ML-r2SCAN+rVV10 predicts that CsHCeSe<sub>3</sub> [P2<sub>1</sub>/m, #11] has a hole effective mass m<sub>h</sub>* of 2.90 m₀. ML-r2SCAN+rVV10 gives C20H11Cl2F3N4 [P-1] a hole effective mass m<sub>h</sub>* of 8.3 m₀. ML-r2SCAN+rVV10 predicts that SrBa<sub>4</sub>Cl<sub>10</sub> [R-3m, #166] has a hole effective mass m<sub>h</sub>* of 2.52 m₀. ML-r²SCAN gives SnAgCr<sub>2</sub>Y<sub>2</sub>S<sub>8</sub> [P-1, #2] a hole effective mass m<sub>h</sub>* of 1.60 m₀. ML-r²SCAN gives MgRbAsO<sub>4</sub> [I-4, #82] a hole effective mass m<sub>h</sub>* of 9.8 m₀. ML-r²SCAN predicts that Ga<sub>6</sub>Sr<sub>3</sub>BaO<sub>14</sub> [R32, #155] has a hole effective mass m<sub>h</sub>* of 10.0 m₀. ML-r2SCAN+rVV10 gives C<sub>8</sub>H<sub>10</sub>N<sub>2</sub>O<sub>7</sub>Se [P-1, #2] a hole effective mass m<sub>h</sub>* of 8.1 m₀. ML-r²SCAN gives Cs7RbSb8F40 [Cm] a hole effective mass m<sub>h</sub>* of 19.9 m₀. ML-r2SCAN+U gives MoLiCl<sub>4</sub> [P2<sub>1</sub>/c, #14] a hole effective mass m<sub>h</sub>* of 6.5 m₀. ML-r2SCAN+U predicts that Ti<sub>4</sub>Ni<sub>3</sub>SrS<sub>12</sub> [Im-3, #204] has a hole effective mass m<sub>h</sub>* of 0.95 m₀. ML-r2SCAN+rVV10 predicts that C<sub>30</sub>H<sub>24</sub>Au<sub>2</sub>CuHf<sub>4</sub>O<sub>2</sub> [P-1, #2] has a hole effective mass m<sub>h</sub>* of 8.2 m₀. ML-r2SCAN+rVV10 predicts that Ge<sub>9</sub>H<sub>10</sub>HoN<sub>3</sub>O<sub>9</sub> [P-1, #2] has a hole effective mass m<sub>h</sub>* of 6.4 m₀.